Estimated by a model fitted to DFT

ML-predicted r2SCAN+rVV10 gives Fd-3m Ge(110)/F-43m InP(100) a work of separation of 1.92 J m⁻². ML-predicted r2SCAN+rVV10 predicts that Fd-3m YPt2(111)/P4_2/mnm MgF2(101) (remark: this method failed a lab check: work of separation) has a work of separation of 1.3 J m⁻². ML-predicted r2SCAN+rVV10 gives Pm-3m Ni3Si(110)/P3_221 SiO2(01-11) (remark: this method failed a lab check: work of separation) a work of separation of 2.19 J m⁻². ML-predicted r2SCAN+rVV10 gives P-3m1 TiSe2(0001)/Pnnm CaCl2(010) (remark: this method failed a lab check: work of separation) a work of separation of 0.18 J m⁻².